Estimates, from a fitted model

Columns: ML-estimated band gap energy [eV]; ML-estimated enthalpy of formation from the elements [eV/atom]; ML-estimated Debye temperature Θ_D [kelvin]; ML-estimated static relative permittivity; ML-estimated bulk modulus K [gigapascals]
Nd2Cs2Ca9In6Te22 = 1.43, -1.24, 166, 14.1, 24.9
perovskite ErScO3 = 5.86, -3.94, 513, 24.2, 177
Al0.05Fe1.95O3 = 2.21, -1.75, 584, 22.0, 211
Na2Hg(GeSe3)2 = 2.19, -0.59, 162, 11.5, 23.4
Ta2PdO6 = 2.14, -2.54, 426, 29.1, 211
Zr0.85C0.15NBr = 2.81, -1.59, 226, 12.7, 36.2
Li0.03Na1.97CaS2O8 = 7.60, -2.25, 421, 7.4, 45.0
BaNb1.7V2Ru0.3O11 = 1.62, -2.66, 371, 24.4, 67
Gd2HfS5 = 1.54, -2.13, 295, 24.8, 89
RbPrCdS3 = 3.03, -1.65, 210, 11.6, 31.1
Na2ZrSO6 = 5.06, -2.49, 486, 14.0, 79
PbSe0.07O0.93 = 2.03, -1.11, 164, 24.6, 25.2
BaNb2As2O11 = 3.37, -2.39, 383, 23.1, 54
Na2In3AgO6 = 2.90, -1.68, 364, 10.3, 114
InAs0.97Pt0.03 = 0.47, -0.28, 241, 15.3, 60
CsMg0.2W1.8O6 = 3.44, -2.32, 285, 20.8, 75
LiP2 = 1.90, -0.48, 438, 10.4, 37.4
Gd2ZnO4 = 4.64, -3.21, 367, 14.4, 124
Ba2Mo0.92W0.08SeO7 = 3.73, -2.40, 267, 10.7, 51
Cs2AlGaTe4 = 2.02, -0.93, 125, 8.0, 14.2
CdGa2Rh2O7 = 2.02, -1.57, 413, 11.9, 197
In1.7Bi0.3FeSe4 = 0.92, -0.53, 194, 18.4, 37.3
Li0.99Na0.01InO2 = 4.09, -2.02, 463, 15.3, 108
La2Mn2S2O3 = 1.74, -2.60, 311, 26.4, 86